Neural-network predictions:

La0.5Y0.5GaO3/LaAl0.5Sc0.5O3 on SrTiO3(001) / an ML model of a dielectric-dependent hybrid + SOC (remark: this method failed a lab check) / hole barrier from the first layer into the second -0.09 eV
NaTaO3/LaSc0.75Lu0.25O3 on Ba0.5Pb0.5TiO3(001) / an ML model of a dielectric-dependent hybrid + SOC (remark: this method failed a lab check) / hole barrier from the first layer into the second -0.42 eV
β-Ga2O3/β-(Al0.625Ga0.375)2O3, pseudomorphic on β-Ga2O3(001) / an ML model of a dielectric-dependent hybrid + SOC (remark: this method failed a lab check) / hole barrier from the first layer into the second 0.19 eV
YScO3/PbTiO3, pseudomorphic on CaZr0.5Ge0.5O3(001) / an ML model of a dielectric-dependent hybrid + SOC (remark: this method failed a lab check) / hole barrier from the first layer into the second -1.21 eV
KTa0.5Nb0.5O3/SrGeO3, pseudomorphic on NaSbO3(001) / an ML model of a dielectric-dependent hybrid + SOC (remark: this method failed a lab check) / hole barrier from the first layer into the second -0.26 eV
β-Al0.75Ga1.25O3/β-AlIn0.5Ga0.5O3 on β-Al0.25In0.25Ga1.5O3(010) / an ML model of a dielectric-dependent hybrid + SOC (remark: this method failed a lab check) / hole barrier from the first layer into the second 0.10 eV
KTa0.5Nb0.5O3/K0.5Ag0.5NbO3, pseudomorphic on K0.5Ag0.5Ta0.5Nb0.5O3(001) / an ML model of a dielectric-dependent hybrid + SOC (remark: this method failed a lab check) / hole barrier from the first layer into the second -0.39 eV
Sr0.5Pb0.5Hf0.75Ge0.25O3/SrSn0.25Ti0.75O3, pseudomorphic on KTa0.5Sb0.5O3(001) / an ML model of a dielectric-dependent hybrid + SOC (remark: this method failed a lab check) / hole barrier from the first layer into the second 0.78 eV
SrZr0.25Hf0.75O3/KNbO3 on SrTiO3(001) / an ML model of a dielectric-dependent hybrid + SOC (remark: this method failed a lab check) / hole barrier from the first layer into the second -0.27 eV
PbZr0.25Ti0.75O3/SrSnO3 on Y0.5Bi0.5ScO3(001) / an ML model of a dielectric-dependent hybrid + SOC (remark: this method failed a lab check) / hole barrier from the first layer into the second 1.68 eV
NaNbO3/PbHfO3, pseudomorphic on LaAl0.5Ga0.5O3(001) / an ML model of a dielectric-dependent hybrid + SOC (remark: this method failed a lab check) / hole barrier from the first layer into the second -1.14 eV
β-(In0.25Ga0.75)2O3/β-AlGaO3, pseudomorphic on β-Al0.5Ga1.5O3(−201) / an ML model of a dielectric-dependent hybrid + SOC (remark: this method failed a lab check) / hole barrier from the first layer into the second 0.55 eV
PbTiO3/Ba0.5Sr0.5TiO3 on SrZr0.5Sn0.5O3(001) / an ML model of a dielectric-dependent hybrid + SOC (remark: this method failed a lab check) / hole barrier from the first layer into the second 0.69 eV
AgNbO3/Ba0.5Pb0.5TiO3, pseudomorphic on SrTiO3(001) / an ML model of a dielectric-dependent hybrid + SOC (remark: this method failed a lab check) / hole barrier from the first layer into the second -0.16 eV
NaNb0.25Sb0.75O3/KNb0.75Sb0.25O3, pseudomorphic on Sr0.5Pb0.5ZrO3(001) / an ML model of a dielectric-dependent hybrid + SOC (remark: this method failed a lab check) / hole barrier from the first layer into the second -0.18 eV
SrTiO3/SrGeO3 on CaTiO3(001) / an ML model of a dielectric-dependent hybrid + SOC (remark: this method failed a lab check) / hole barrier from the first layer into the second 0.21 eV
β-Ga2O3/β-AlIn0.25Ga0.75O3 on β-Al1.25In0.5Ga0.25O3(010) / an ML model of a dielectric-dependent hybrid + SOC (remark: this method failed a lab check) / hole barrier from the first layer into the second 0.09 eV
Ba0.5Pb0.5TiO3/SrHfO3 on KTaO3(001) / an ML model of a dielectric-dependent hybrid + SOC (remark: this method failed a lab check) / hole barrier from the first layer into the second 1.31 eV
PbTiO3/Sr0.5Pb0.5Sn0.75Ge0.25O3, pseudomorphic on PbSnO3(001) / an ML model of a dielectric-dependent hybrid + SOC (remark: this method failed a lab check) / hole barrier from the first layer into the second 0.65 eV
β-Al0.75In0.5Ga0.75O3/β-Al0.25In0.25Ga1.5O3, pseudomorphic on β-Ga2O3(−201) / an ML model of a dielectric-dependent hybrid + SOC (remark: this method failed a lab check) / hole barrier from the first layer into the second 0.17 eV
β-Al0.75In0.25GaO3/β-Al1.25In0.5Ga0.25O3, pseudomorphic on β-Al0.25In0.5Ga1.25O3(010) / an ML model of a dielectric-dependent hybrid + SOC (remark: this method failed a lab check) / hole barrier from the first layer into the second 0.19 eV
β-Al0.5In0.5GaO3/β-Al0.75In0.25GaO3, pseudomorphic on β-Ga2O3(010) / an ML model of a dielectric-dependent hybrid + SOC (remark: this method failed a lab check) / hole barrier from the first layer into the second 0.20 eV
LaScO3/SrSnO3, pseudomorphic on PbSn0.5Ti0.5O3(001) / an ML model of a dielectric-dependent hybrid + SOC (remark: this method failed a lab check) / hole barrier from the first layer into the second 0.73 eV
K0.5Ag0.5TaO3/AgTa0.5Nb0.5O3, pseudomorphic on NaSbO3(001) / an ML model of a dielectric-dependent hybrid + SOC (remark: this method failed a lab check) / hole barrier from the first layer into the second -0.51 eV
Ba0.5Sr0.5Hf0.25Sn0.75O3/K0.5Na0.5Ta0.25Nb0.75O3 on SrTiO3(001) / an ML model of a dielectric-dependent hybrid + SOC (remark: this method failed a lab check) / hole barrier from the first layer into the second -0.41 eV
PbHfO3/BaTiO3, pseudomorphic on BaTiO3(001) / an ML model of a dielectric-dependent hybrid + SOC (remark: this method failed a lab check) / hole barrier from the first layer into the second 0.51 eV
SrSnO3/YLuO3, pseudomorphic on BaZrO3(001) / an ML model of a dielectric-dependent hybrid + SOC (remark: this method failed a lab check) / hole barrier from the first layer into the second -0.90 eV
YScO3/YLuO3, pseudomorphic on PbHf0.75Sn0.25O3(001) / an ML model of a dielectric-dependent hybrid + SOC (remark: this method failed a lab check) / hole barrier from the first layer into the second -0.25 eV
KTa0.25Nb0.75O3/CaSnO3 on AgNbO3(001) / an ML model of a dielectric-dependent hybrid + SOC (remark: this method failed a lab check) / hole barrier from the first layer into the second 0.70 eV
La0.5Y0.5ScO3/Ba0.5Sr0.5TiO3 on LaScO3(001) / an ML model of a dielectric-dependent hybrid + SOC (remark: this method failed a lab check) / hole barrier from the first layer into the second -0.42 eV
β-Ga2O3/β-(Al0.125In0.875)2O3, pseudomorphic on β-Ga2O3(001) / an ML model of a dielectric-dependent hybrid + SOC (remark: this method failed a lab check) / hole barrier from the first layer into the second -0.47 eV
β-Al0.5In0.25Ga1.25O3/β-AlGaO3 on β-Al0.5Ga1.5O3(001) / an ML model of a dielectric-dependent hybrid + SOC (remark: this method failed a lab check) / hole barrier from the first layer into the second 0.21 eV